# ML estimates for materials that may not exist

Calculations on BiInTe [C2/m] with ML-r2SCAN and r2SCAN+rVV10 yield an electronic permittivity of 12.5.
Calculations on Ba2AsN3 [P-1] with ML-HSE06 yield an electronic permittivity of 4.97.
With ML-HSE06, we obtain for Ca2CdTe3 [Pmmn] an electronic permittivity of 6.31.
With ML-HSE06, on the structure from r2SCAN+U, we obtain for Mg3RuO5 [P-1] an electronic permittivity of 4.31.
Calculations on NaReO4 [Cmc2_1] with ML-PBE0 yield an electronic permittivity of 2.70.
Calculations on Ag2Mg3F8 [C2/m] with ML-HSE06 yield an electronic permittivity of 2.11.
With ML-HSE06, we obtain for Cu3(SeO3)2H2 [C2/m] an electronic permittivity of 3.62.
With ML-r2SCAN, we obtain for NaCl [P6_3mc] an electronic permittivity of 2.18.
With ML-r2SCAN, we obtain for BaSrCa10O12 [C2/m] an electronic permittivity by r2SCAN of 3.53.
With ML-r2SCAN, we obtain for K4Si2Te2S9O3 [R3] an electronic permittivity by r2SCAN of 3.80.
With ML-r2SCAN, we obtain for Bi2W3O12 [Cm] an electronic permittivity of 4.73.
Calculations on GaAsO3 [R-3] with ML-r2SCAN and r2SCAN+rVV10 yield an electronic permittivity of 3.59.